Throughout this document, values are a machine-learned model's estimates of what the named functional would produce, not calculations or measurements. Some random noise has been added.

The surrogate DFT-r2SCAN value of the best-site segregation energy for Se on a host lattice site at the interface that Si(100) forms with Pt3In (relaxed from COD 9009698) (remark: an idealized interface) is -1.8 eV.
For the C3SV complex in α-Ge, the total association energy (energy released when the vacancy and all dopants come together, all species neutral) expected from surrogate DFT-HSE06 is about 3.2 eV.
The surrogate DFT-HSE06 value of the complex binding energy for neutral defects (positive if bound) for a defect pair of substitutional Se and substitutional vanadium in diamond-cubic Ge is 1.4 eV.
Entry for substitutional P on the Ge site at the plane of contact between ZrGe and Ge(100) (remark: an idealized interface): surrogate DFT-r2SCAN segregation energy (best interface site versus semiconductor bulk, negative values favour pile-up) = about -1.6 eV.
According to surrogate DFT-HSE06, the binding energy of the complex (neutral defects, isolated defects minus complex) for a beryllium atom occupying a zirconium lattice site adjacent to a platinum interstitial in monoclinic HfZrO4 (Pc, chemically ordered alloy) equals about 6.7 eV.
Based on surrogate DFT-r2SCAN, the minimum segregation energy (interface minus semiconductor interior, at the most favourable site) for an interface between Sc5Si3 (Mn5Si3 type) and Si(111) containing an extra Pd atom between lattice sites (remark: an idealized interface) is estimated at -2.0 eV.
Surrogate DFT-r2SCAN puts the solute segregation energy (energy with the dopant at its preferred interface site less that with it in the semiconductor) for a single N atom replacing Si at the interface of Si(100) with an overlayer of MoN (rock salt) (remark: an idealized interface) at -2.33 eV.
With the surrogate DFT-r2SCAN functional, the segregation energy (negative when the best interface site is more stable than a site inside the semiconductor) for interstitial Pd at the Si(110) face beneath a layer of Ag (remark: an idealized interface) works out to -1.78 eV.
The short answer is that the surrogate DFT-HSE06 binding energy (positive if they attract) (between neutral defects) for a copper–tin defect pair (Cuᵢ–Sn_Ge) in germanium is 0.27 eV.
The work of separation that surrogate DFT-r2SCAN assigns to Ag(111) bonded to fluorite-type NiSi2(111) with B impurities at 1.0e15 cm⁻² in between (remark: not checked against measurements) is about 1.2 J m⁻².
Within surrogate DFT-HSE06, the complex binding energy (isolated defects minus complex) for neutral pair from neutral constituents for a Ti interstitial defect next to a Ti interstitial defect (Tiᵢ–Tiᵢ) in 2H-MoS₂ comes to 0.9 eV.
Note that the surrogate DFT-HSE06 interstitial-to-cluster binding energy for one Ta atom in an interstitial position bound to a single GaV defect in Si (remark: all defects neutral) is 3.0 eV.
